# Approximate values from a learned model for known or invented materials (not first-principles results)

Compound; Symmetry; Case; Theory; Remark; Transition level above valence band (+1/0) [eV]
triclinic Se3Si; #2; Fe substitutional on Se (Fe(Se)); ML-HSE; further charges may be stable; 0.54
La2Al3Ga3N8; P-1; O on N's site; ML-HSE; further charges may be stable; 3.49
orthorhombic AlCa3P3; #62; Lu substitutional on Ca (Lu(Ca)); ML-r2SCAN with HSE06 band edges; further charges may be stable; 1.54
cubic CdMg3Te4; #215; interstitial Te (Te(i)); ML-r2SCAN+rVV10 with HSE06 band edges; further charges may be stable; 0.50
WSe2; P63/mmc; S on Se's site; ML-HSE; further charges may be stable; 0.01
monoclinic Ag2P3; #12; N substitutional on P (N(P)); ML-HSE; further charges may be stable; 0.06
hexagonal Bi3GeHSe7; #173; N substitutional on Bi (N(Bi)); ML-r2SCAN with HSE06 band edges; further charges may be stable; 0.18
cubic HgMg3Se4; #215; Al substitutional on Mg (Al(Mg)); ML-HSE; further charges may be stable; 2.33
orthorhombic CuIn2Te4; #70; Te-on-In antisite (Te(In)); ML-r2SCAN+rVV10 with HSE06 band edges; further charges may be stable; 0.45
TaTi2V15Ge6O56; I222; Nb on Ti's site; ML-HSE; further charges may be stable; 3.20
tetragonal Cd2S2Se4Zn2Zr; #121; Zn-on-Se antisite (Zn(Se)); ML-HSE; further charges may be stable; 1.66
orthorhombic GaS3Sc; #62; Ga-on-S antisite (Ga(S)); ML-HSE; further charges may be stable; 2.00
orthorhombic Ca3Ge2Sr; #26; Sb substitutional on Ge (Sb(Ge)); ML-HSE; further charges may be stable; 0.78
Pb4ZrTi3O12; I4mm; Br on O's site; ML-r2SCAN with HSE06 band edges; further charges may be stable; 2.86
trigonal Mg2N2Sr; #164; S substitutional on N (S(N)); ML-r2SCAN with HSE06 band edges; further charges may be stable; 2.96
rhombohedral B2BaGeO6; #167; Ge-on-Ba antisite (Ge(Ba)); ML-HSE; further charges may be stable; 1.90